SrMo2O7 (space group Ama2, no. 40) by ML-r²SCAN → ε(0) 10.6
Nd3Mg9MnNi3 (space group P-4m2, no. 115) by ML-r²SCAN → electrical resistivity at 300 K 61 μΩ cm
amorphous Al0.61Mg0.32Ge0.07O1.375 by an ML model of a learned potential → specific mass 2.97 g cm⁻³
SrCa2(PO4)2 (space group R-3, no. 148) by ML-r²SCAN → ε(0) 16.2
Hf7CaO16 (space group P-1), Ca vacancy by ML-HSE (remark: further charges may be stable) → (0/+) defect level above the top of the valence band 0.67 eV
SrCa3CdO5 (space group R3m, no. 160), (11-20) slab by ML-r²SCAN → VBM depth below vacuum 4.07 eV
amorphous Zr60Nb23Ba17 oxide by ML-r²SCAN+rVV10 (remark: a learned potential made the glass) → gravimetric density 5.24 g cm⁻³
NaCoF6 (space group Cmce, no. 64) by ML-r²SCAN+U+rVV10 and HSE06 → high-frequency dielectric constant 2.64
P63/mmc InGaO3(0001) on P3121 Te(10-10) by ML-r²SCAN+rVV10 with HSE06 band edges → barrier height for holes going from InGaO3 to Te -3.24 eV
SrGe on InAlAs2(001) by ML-r²SCAN with HSE06 band edges (remark: this method failed a lab check) → n-type Schottky barrier 0.24 eV
TmHfN2 (space group I4_1/amd, no. 141), (101) slab by ML-r²SCAN → surface energy 2.07 J/m²
AcNbON2 (space group P4mm, no. 99), at 300 K by ML-r²SCAN → monoisotopic lattice thermal conductivity 9.3 W/(m K)
Cu2Bi2PCl2O7 (space group Pc, no. 7) by ML-HSE → estimated band-gap energy 2.37 eV
amorphous Ti0.42Bi0.3W0.21Ta0.07O2.095 by ML-r²SCAN+rVV10 (remark: a learned potential made the glass) → gravimetric density 6.41 g cm⁻³
Cu2ZnSiTeS3 (space group Cm, no. 8), Sb_{Te} by ML-r²SCAN with HSE06 band edges (remark: further charges may be stable) → (-/0) defect level above the top of the valence band 0.79 eV
Ca12Hf2UO19 (space group P-1), Hf on Ca's site, in the growth that favours it most by ML-r²SCAN with HSE06 band edges (remark: further charges may be stable) → defect formation enthalpy with the Fermi energy at midgap -1.28 eV
amorphous Hf0.76Mg0.14Zr0.1OxNy (N/(N+O) = 0.3) by ML-r²SCAN+rVV10 (remark: a learned potential made the glass) → ΔEf -3.01 eV/atom
GaAs0.5Sb0.5/In0.8125Ga0.1875P on InP(001) by ML-HSE06 + SOC (remark: this method failed a lab check) → barrier height for electrons going from GaAs0.5Sb0.5 to In0.8125Ga0.1875P -0.11 eV
Zr2TiSe2 (space group I4/mmm, no. 139) by ML-r²SCAN+rVV10 → estimated band-gap energy 0.00 eV
a-Al0.6Ba0.4O1.3–GaN interface by ML-r²SCAN with hybrid band edges (remark: a learned potential made the glass; this method failed a lab check) → barrier height for electrons going from GaN to Al0.6Ba0.4O1.3 2.01 eV
P42/mnm MoO2(100) on I4/mmm Ca4P2O(110) by ML-r²SCAN+rVV10 (remark: this method failed a lab check) → work of separation 1.08 J/m²
PbSn6GeS8 (space group R3, no. 146) by ML-r²SCAN+rVV10, quasi-harmonic to first order → αV/3 at room temperature (r2SCAN) 13.5 ×10⁻⁶ K⁻¹
amorphous Ge11S39Se50 by ML-r²SCAN+rVV10 (remark: a learned potential made the glass) → gravimetric density 3.36 g cm⁻³
CuAlZrS4 (space group P4_122, no. 91) by ML-r²SCAN → estimated band-gap energy 0.53 eV